{"formula": "a-Si₃₀.₅Ta₄.₆O₅₀N₁₄.₉", "xc": "ML-HSE", "remark": "a learned potential made the glass", "estimated E_gap (incl. tail states) [eV]": 3.58}
{"formula": "a-Si₃₂.₃Al₄O₄₉.₇N₁₄", "xc": "ML-r²SCAN", "remark": "a learned potential made the glass", "estimated E_gap (incl. tail states) [eV]": 4.05}